This document contains no calculations or measurements, only machine-learned estimates of what each named method would give. Some random noise has been added.

Next is a pair made of Nb at a substitutional site and Br at a substitutional site in diamond-cubic Ge (Fd-3m, #227), where surrogate DFT-HSE06 puts the binding energy (positive if they attract) (between neutral defects) at about 1.68 eV.
The predicted work of adhesion (energy per area to part the interface into relaxed surfaces, leaving the impurity where the energy is lower) for an overlayer of Nb (110) on YF3 (010) with 3.6e14 atoms/cm² of sulfur at the buried interface (remark: this method failed a lab check: a work of adhesion's change between two substrates), using surrogate r2SCAN+rVV10, is 0.64 J/m².
This section concerns the Cd (0001)/zinc blende-type SiC (110) interface after the addition of a sheet density of 1.0e15 aluminum atoms per cm² (remark: this method failed its lab check), whose relaxed separation energy per unit area in surrogate r2SCAN+rVV10 is 1.56 J/m².
In the case of the F-Cu pair (F_O–Cu_i) in cuprite cuprous oxide, the binding energy of the complex for neutral defects (positive = bound) from surrogate DFT-HSE06 is 1.50 eV.
The value we adopt for the surrogate DFT-HSE06 total binding energy (neutral cluster relative to all its separate neutral parts, positive if bound) of a single Al2V defect in Si is about 2.7 eV.
Modelling substitutional boron at the boundary between Si (100) and a film of Y2C (remark: an idealized interface) with surrogate DFT-r2SCAN, one finds that the interface segregation energy is about -0.98 eV.
Result for the Pt (111)-on-SnO2 (101) interface carrying 10.1 fluorine atoms per square nanometre (remark: this method failed a lab check: a work of adhesion's change between two substrates), surrogate r2SCAN+rVV10 level, relaxed adhesion energy (work per area to split the interface, minimized over which surface keeps the impurity): about 1.65 J/m².
We consider a defect pair of Ge-site F and Si-site W in zinc-blende GeSi (F$\bar{4}$3m, #216, chemically ordered alloy), for which the surrogate DFT-HSE06 complex binding energy (neutral defects, positive = bound) is 2.63 eV.
Applied to Bi at the O position next to H at the O position in cuprite (Cu2O), surrogate DFT-HSE06 gives the E_bind (neutral pair from neutral constituents, energy cost of separating the pair) as 0.4 eV.
Turning to the Al-Ta pair (Al_{i}–Ta_{Zn}) in zinc selenide, the surrogate DFT-HSE06 association energy (neutral pair from neutral constituents, isolated defects minus complex) amounts to 1.5 eV.
Property: energy of segregation (dopant at the optimal interface site minus dopant in the semiconductor); system: the scandium interstitial at the plane of contact between ScNi2Ga and Si (100) (remark: an idealized interface); surrogate DFT-r2SCAN value: -1.96 eV.
The surrogate DFT-r2SCAN data give the bulk-to-interface transfer energy (dopant energy at the best interface site minus that in the semiconductor) for an interstitial sodium atom where WGe2 (MoSi2 type) meets Ge (111) (remark: an idealized interface) as -0.4 eV.
